These calculated values have been blurred a little, so none is exact.

For Sr solute in Ru at 400 K, we find the approximate r²SCAN free energy of segregation to grain boundaries to be -0.87 eV.
The predicted free energy of segregation to grain boundaries for Bi solute in Cu at 600 K, using approximate r²SCAN, is -1.05 eV.
Approximate r²SCAN predicts the free energy of segregation to grain boundaries for Al solute in Ag at 450 K to be -0.01 eV.
Applied to As solute in Ag at 400 K, approximate r²SCAN gives the free energy of segregation to grain boundaries as about 0.01 eV.
Turning to As solute in Cu at 800 K, the approximate r²SCAN free energy of segregation to grain boundaries amounts to about -0.4 eV.
Result for Tl solute in Rh at 500 K, approximate r²SCAN level, free energy of segregation to grain boundaries: -0.82 eV.
Approximate r²SCAN predicts the free energy of segregation to grain boundaries for Au solute in Cu at 450 K to be -0.09 eV.
Property: free energy of segregation to grain boundaries; system: Pd in Ru at 500 K; approximate r²SCAN value: about -0.61 eV.
Evaluating the free energy of segregation to grain boundaries for Ni solute in Ag at 800 K with approximate r²SCAN gives about -0.16 eV.
The approximate r²SCAN result for the free energy of segregation to grain boundaries of Sc in Ni at 850 K is about -0.9 eV.
The predicted free energy of segregation to grain boundaries for N solute in Ti at 800 K, using approximate r²SCAN, is -0.29 eV.
With the approximate r²SCAN functional, the free energy of segregation to grain boundaries for Ru in Cu at 600 K works out to about 0.0 eV.
Modelling O solute in Ir at 800 K with approximate r²SCAN, one finds that the free energy of segregation to grain boundaries is about -1.3 eV.
If you need the free energy of segregation to grain boundaries for Mn solute in Ru at 600 K, approximate r²SCAN gives about -0.11 eV.
The approximate r²SCAN prediction for the free energy of segregation to grain boundaries of N solute in Pd at 800 K is -0.36 eV.
